amorphous iron-molybdenum-phosphorus (79 at.% Fe, 5 at.% Mo and 16 at.% P) by ML-r2SCAN (remark: a learned potential made the glass) → density ρ 7.4 g/cm3
BaMg4Sn2As6 [P-4] by ML-r2SCAN+rVV10 → effective mass of electrons 0.20 mₑ
SnZn2SiAs4 [I-4] by ML-HSE06 with spin-orbit coupling → predicted bandgap 1.3 eV
Zr(0001) deposited on Ca-terminated CaZrO3(010) by ML-r2SCAN+rVV10 with HSE06 band edges → n-type barrier height 0.9 eV
NbPd gate electrode on HfO2 by ML-r2SCAN (remark: a learned potential made the glass; this method failed a lab check) → effective work function 4.1 eV
W2Ga intermetallic [P4/nmm] by ML-r2SCAN → modulus of rigidity (G) 117 GPa
NiRhGaCo [P-6m2] by ML-r2SCAN → plasma frequency ωp 4.9 eV
amorphous SiO2/HfO2 interface modified by an oxide layer of 75 at.% Sm and 25 at.% W on a cation basis by ML-r2SCAN (remark: a learned potential made the glass; this method failed a lab check; the HfO2 is largely crystalline) → ΔVth -0.36 V
copper magnesium aluminum selenide CuMg2AlSe4 [I-42m], Se-site N by ML-DD-RSH-CAM (remark: further charges may be stable) → (-/0) level relative to the valence band maximum 1.8 eV
Pb(111) on C(110) (diamond structure) by ML-r2SCAN+rVV10 with HSE06 band edges → n-type barrier height 4.1 eV
Li2Ca2Cu3Zn12 intermetallic [R-3m], (10-14) slab by ML-r2SCAN → work function 3.5 eV
melt-quenched amorphous yttrium-germanium-selenium (11 at.% Y, 41 at.% Ge and 48 at.% Se) by ML-r2SCAN+rVV10 (remark: a learned potential made the glass) → Young modulus 36 GPa
Zr2Mg2Ba15Se18O3 [Cm], Se-site P by ML-HSE06 (remark: further charges may be stable) → (-/0) level relative to the valence band maximum 1.2 eV
amorphous Ni70Y30 oxide by ML-r2SCAN+rVV10 (remark: a learned potential made the glass) → formation energy relative to the pure elements -2.3 eV per atom
AlSr2PN4 [I-4] by ML-HSE06 (remark: without LO-TO splitting) → highest-frequency Γ mode without LO–TO splitting 963 1/cm
amorphous Al79Ta11Mg10 oxide by ML-r2SCAN with HSE06's shift (remark: a learned potential made the glass; this method failed a lab check) → predicted Eg (Tauc) 5.3 eV
largely disordered Sc3Pt gate electrode on ZrO2 by ML-r2SCAN (remark: a learned potential made the glass; this method failed a lab check) → effective work function 3.5 eV
1L-phosphorene supported on Al(110) by ML-r2SCAN+rVV10 with HSE06 band edges (remark: this method failed a lab check) → n-type barrier height 0.4 eV
bilayer PtI4 by ML-r2SCAN+rVV10 (remark: this method failed a lab check) → work of separation W_sep 0.27 J/m^2
Ba8Ta2TiNb [Cmcm] by ML-r2SCAN → plasma frequency ωp 1.6 eV
CaIn2 intermetallic [R-3m] by ML-r2SCAN → room-temperature resistivity 25 μΩ-cm
In8Cd4NaAs2P9 [P-43m], temp. 300 K by ML-r2SCAN → isotopically pure κph 10 W/m-K
Amm2 BaTiO3(100) on Fm-3m KCl(100) by ML-r2SCAN+rVV10 (remark: this method failed a lab check) → W_sep 0.7 J/m^2
C8H20ClLiO8 [C2/c] by ML-r2SCAN+rVV10 → predicted bandgap 5.7 eV
AgSbO3–NaSbO3 heterointerface on a (001) Ba0.5Sr0.5TiO3 substrate by an ML model of a dielectric-dependent hybrid + spin-orbit coupling (remark: this method failed a lab check) → VBO (AgSbO3 relative to NaSbO3) 1.3 eV
LiSi3As3 [P63/m] by ML-r2SCAN+rVV10 → effective mass of electrons 0.5 mₑ
Ru with Bi in solid solution (500 K) by ML-r2SCAN → free energy change per solute atom on segregation from the bulk to grain boundaries -1.1 eV
Sr5Al4Sn intermetallic [P4/mmm] by ML-r2SCAN → predicted bandgap 0.0 eV
Al0.1875Ga0.8125As0.375P0.625–Zn0.6875Cd0.3125S heterointerface on a (110) Ge substrate by ML-HSE06 + spin-orbit coupling (remark: this method failed a lab check) → CBO (Zn0.6875Cd0.3125S relative to Al0.1875Ga0.8125As0.375P0.625) -0.5 eV
Cmcm NiB(110) on Pbam Bi2Al4O9(100) by ML-r2SCAN+rVV10 with HSE06 band edges (remark: this method failed a lab check) → n-type barrier height 1.6 eV
V(110) deposited on LiCl(001) by ML-r2SCAN+rVV10 with HSE06 band edges → n-type barrier height 2.8 eV
1L-WSi2N4 supported on Au(111) by ML-r2SCAN+rVV10 with HSE06 band edges (remark: this method failed a lab check) → n-type barrier height 1.6 eV